Estimated by a model fitted to DFT

{"compound": "4H-SiC", "space_group": "P63mc", "system": "substitutional Fe on the Si sublattice beside C in place of one Si atom", "method": "estimated HSE06", "remark": "shallow levels aren't counted", "ε(+1/0) measured down from the conduction band edge [eV]": 2.7}
{"compound": "monoclinic HfO2", "space_group": "P21/c", "system": "C on Hf's site next to P on Hf's site", "method": "ML-predicted HSE06", "binding energy (positive if they attract) (C_Hf(-4) + P_Hf(-1) → C_Hf–P_Hf(-5)) [eV]": 1.05}